{"formula": "hexagonal WN(10-10) on top of hexagonal MnSb(10-10)", "xc": "ML-r2SCAN+rVV10", "work function difference (WN minus MnSb) [eV]": 0.46}
{"formula": "hexagonal V2AlC(0001) on top of cubic ScPt3(100), lattice match 2", "xc": "ML-r2SCAN+rVV10", "work function difference (V2AlC minus ScPt3) [eV]": -0.38}
{"formula": "P-3m1 Sc2C(0001) on P-3m1 SiTe2(10-10)", "xc": "ML-r2SCAN+rVV10", "work function difference (Sc2C minus SiTe2) [eV]": -0.57}
{"formula": "body-centered cubic Li(110) on top of face-centered cubic Au(111)", "xc": "ML-r2SCAN+rVV10", "work function difference (Li minus Au) [eV]": -1.96}
{"formula": "Pm-3m ScAl3(110) on Fm-3m ScAs(100)", "xc": "ML-r2SCAN+rVV10", "work function difference (ScAl3 minus ScAs) [eV]": -0.64}
{"formula": "hexagonal Pr(0001) on top of tetragonal MoO2(101), lattice match 2", "xc": "ML-r2SCAN+rVV10", "work function difference (Pr minus MoO2) [eV]": -0.27}
{"formula": "face-centered cubic Pb(100) on top of cubic CoSi(110)", "xc": "ML-r2SCAN+rVV10", "work function difference (Pb minus CoSi) [eV]": -1.32}
{"formula": "CuAl2-type FeSn2(110) on top of TiSi2(021) (Cmcm), lattice match 3", "xc": "ML-r2SCAN+rVV10", "work function difference (FeSn2 minus TiSi2) [eV]": -0.49}
{"formula": "orthorhombic Ni2Si(101) on top of fcc Cu(100)", "xc": "ML-r2SCAN+rVV10", "work function difference (Ni2Si minus Cu) [eV]": 0.40}
{"formula": "MgCu2-type ScNi2(100) on top of bcc Cr(100)", "xc": "ML-r2SCAN+rVV10", "work function difference (ScNi2 minus Cr) [eV]": 0.58}
{"formula": "full-Heusler Co2FeSi(110) on top of hexagonal PtSb(10-10)", "xc": "ML-r2SCAN+rVV10", "work function difference (Co2FeSi minus PtSb) [eV]": 0.30}
{"formula": "hexagonal Ti(10-11) on top of body-centered cubic K(110)", "xc": "ML-r2SCAN+rVV10", "work function difference (Ti minus K) [eV]": 1.67}